ML estimates for known or invented materials (not first-principles results)

ML-DD-RSH-CAM with spin-orbit coupling run on monoclinic Li4AlSbO6 (C2, No. 5) finished: predicted band gap = 8.2 eV
ML-HSE run on Sr3CaAl2Ru2O12 (P42/nnm) finished: predicted band gap = 1.9 eV